Estimates, from a fitted model

# ML-estimated bandgap [eV]; ML-estimated high-frequency dielectric constant
Cd0.33In0.67Sb0.8Te0.2 0.43, 12.8
Zn0.49Cd0.51Se 2.08, 6.1
Cs2ZnSi2.4Ge0.6Te8 1.32, 6.5
Be3As2 1.33, 9.3
Al2S2.96O0.04 4.00, 6.1
BeHg3S0.01Te3.99 0.52, 11.1
Rb0.92K0.08FeCr2O8 1.52, 4.17
AgGaSiTe4 1.47, 9.5
Ag3Te2Au0.4Pd0.6 0.39, 14.9
NaMgP 1.88, 6.0
Fm-3m Pb0.8Sr0.2Te 0.62, 21.7
Cs2VAgSe4 1.41, 4.99
Na2Si3Ni3O10 4.19, 2.82
Cu0.892Cr0.1Y5.403S7.605 1.90, 6.3
Pnma MgZrO0.79S2.21 2.76, 6.2
Tl2S3 1.67, 7.7
P6/mcc Zn3Sc2Si6O18 6.86, 2.85
ZnFeGeSe4 1.56, 7.8
orthorhombic Cs2TlVS4 (Fddd, no. 70) 2.04, 4.71
RbTe0.63Se0.37Br3 1.83, 4.72
Ce0.94La0.06S2 1.81, 8.1
SrLa1.5Eu0.5Ti3O10 2.98, 5.1
CsSnBr2.3F0.7 2.53, 3.83
K1.9Tl0.1TaCuSe4 2.21, 4.80